These calculated values have been blurred a little, so none is exact

| Compound | Symmetry | Case | Functional | Remark | Result |
|---|---|---|---|---|---|
| La2O3 | P-3m1 | interstitial Fe atoms, q = +3, hexagonal, unpaired electrons: 5 | approximate HSE06 | The lowest form's or the saddle's largest moves, in the smaller cell and then in HSE06, add up to over 0.8 Å, so HSE06's value is less sure | kinetic barrier to long-range diffusion (within the (0 0 1) plane) 1.12 eV |
| 4H-SiC | - | P occupying one C site with the V_Si defect as its nearest neighbour | approximate HSE06 | P_C–v_Si can rearrange into a lower defect; v_Si(-4) may not be converged; v_Si can rearrange into a lower defect | binding energy of the pair in charge state -3 4.2 eV |
| quartz (SiO2) | P3221 | Ga on Si's site next to interstitial Cu | approximate HSE06 | - | binding energy of the pair in charge state +1 2.96 eV |
| α-Al2O3 | - | one Ga atom in place of a host Al atom paired with a single Ga atom replacing Al at nearest-neighbour distance | approximate HSE06 | some electrons of Ga_Al–Ga_Al(-2) may be the host's own | (0/-2) level measured from the valence band maximum 7.37 eV |
| AlN | P63mc | interstitially diffusing Co [0], wurtzite, unpaired electrons: 1 | approximate r2SCAN | The lowest form's or the saddle's largest moves, in the smaller cell and then in HSE06, add up to over 0.8 Å, so HSE06's value is less sure | hopping barrier for long-range diffusion (within the (0 0 1) plane) 0.82 eV |
| monoclinic HfO2 | - | Al at a Hf site next to a F interstitial | approximate HSE06 | Al_Hf–F_i can rearrange into a lower defect; F_i can rearrange into a lower defect | association energy for Al_Hf(-1) + F_i(-1) → Al_Hf–F_i(-2) 0.29 eV |
| zinc-blende CdTe | - | diffusing K interstitials in charge state +1 | approximate r2SCAN | - | migration barrier (in all three dimensions) 0.67 eV |
| HfZrO4 | Pc | Al_Hf-W_Hf complex, an ordered alloy | approximate HSE06 | - | pair binding energy (Al_Hf(-1) + W_Hf(+1) → Al_Hf–W_Hf(0)) 0.24 eV |
| In2O3 | Ia-3 | migration of interstitial antimony, bixbyite, charge +5 | approximate r2SCAN | In r2SCAN a form with the displaced host atom further from the guest, or the host further rearranged, lies up to 1.4 eV below the lowest compact form | activation energy for migration (in all three dimensions) 2.08 eV |
| c-Si | - | interstitial O atom adjacent to the H_i defect | approximate HSE06 | - | energy of the +1/-1 transition above the valence band top 0.81 eV |
| zinc-blende SiGe | - | H_i interstitial next to an O interstitial, an ordered alloy | approximate HSE06 | - | binding energy of the -1 complex 0.12 eV |
| In0.5Ga0.5As, with In and Ga in alternate (001) planes (the real alloy is mostly random) | - | Be_Ga-Si_In pair | approximate HSE06 | - | binding energy (Fermi level at mid-gap) 0.38 eV |
| ZnTe | F-43m | cadmium hopping via vacancies, zinc-blende, on Zn's site, paired with a vacancy of Zn, charge -2 | approximate r2SCAN | - | migration barrier (in all three dimensions) 1.44 eV |
| wurtzite GaN | - | H at an interstitial site and one Li atom in place of a host Ga atom on neighbouring sites | approximate HSE06 | - | stabilization energy of the pair in Li_Ga(-1) + H_i(+1) → Li_Ga–H_i(0) 2.43 eV |
| c-BN | - | Si on B's site next to Si on B's site | approximate HSE06 | - | charge-neutral pair binding energy 2.17 eV |
| beta-Ga2O3 | C2/m | In_Ga substitution beside Fe at a Ga site | approximate HSE06 | - | thermodynamic 0/-1 level above the valence band 3.78 eV |
| rock-salt MgO | - | B on Mg's site next to F on O's site | approximate HSE06 | B_Mg–F_O(-2) can rearrange into a lower defect; B_Mg–F_O can rearrange into a lower defect; at or just beyond a band edge in HSE06 | transition level above valence band (-1/-2) 6.61 eV |
| bixbyite Sc2O3 | - | Sn_Sc with a neighbouring V_Sc with charge -2 | approximate r2SCAN | - | energy barrier for diffusion (excluding formation) (in all three dimensions) 3.13 eV |
| 2H-WSe2 | P63/mmc | N_Se-O_Se complex | approximate HSE06 | - | binding energy (attraction positive) for N_Se(-1) + O_Se(0) → N_Se–O_Se(-1) -0.07 eV |
| MoS2 | P63/mmc | O interstitial with charge 0, bulk 2H | approximate r2SCAN | - | energy barrier for diffusion (excluding formation) (within the (0 0 1) plane) 0.88 eV |
| diamond-cubic Ge | Fd-3m | F interstitial in the first coordination shell of one P atom in place of a host Ge atom | approximate HSE06 | - | binding energy evaluated at the conduction band's bottom 1.03 eV |
| crystalline InGaZnO4, with Ga and Zn ordered in rows | - | extra H atom between lattice sites paired with Al at a site normally held by Zn at nearest-neighbour distance | approximate HSE06 | - | fixed-charge binding energy for Al_Zn(+1) + H_i(+1) → Al_Zn–H_i(+2) -0.69 eV |
| rutile SnO2 | - | Sb-on-Sn substitution with an empty Sn lattice site as its nearest neighbour | approximate HSE06 | Sb_Sn–v_Sn can rearrange into a lower defect; v_Sn(-4) may not be converged; v_Sn can rearrange into a lower defect | binding energy associated with Sb_Sn(+1) + v_Sn(-4) → Sb_Sn–v_Sn(-3) 1.79 eV |
| quartz-type GeO2 | - | P on Ge's site next to Y on Ge's site | approximate HSE06 | Y_Ge can rearrange into a lower defect | binding energy at E_F = mid-gap 1.44 eV |
| sinoite (Si2N2O) | - | complex of substitutional B on the Si site and substitutional C on the N site at nearest-neighbour separation | approximate HSE06 | B_Si–C_N can rearrange into a lower defect | binding energy (positive if they attract) (B_Si(0) + C_N(0) → B_Si–C_N(0)) 0.57 eV |
| zinc-blende InP | - | Sn_In-V_In pair | approximate HSE06 | Sn_In–v_In(0) can rearrange into a lower defect; Sn_In–v_In can rearrange into a lower defect; v_In can rearrange into a lower defect | stabilization energy of the pair in Sn_In(+1) + v_In(-1) → Sn_In–v_In(0) 0.08 eV |
| monoclinic ZrO2 | - | complex of F on the O site and Nb substituting for Zr | approximate HSE06 | - | transition level above valence band (+1/0) 4.04 eV |
| litharge-type SnO | - | nearest-neighbor pair of Y replacing a Sn atom and substitutional N on the O sublattice | approximate HSE06 | N_O–Y_Sn(0) has rearranged away from the named sites | binding energy with the Fermi level at mid-gap 0.08 eV |
| hafnon (HfSiO4) | - | nearest-neighbour pair of one Al atom in place of a host Si atom and substitutional B on the Si site | approximate HSE06 | Al_Si–B_Si can rearrange into a lower defect | binding energy (positive if they attract) (between neutral defects) 0.55 eV |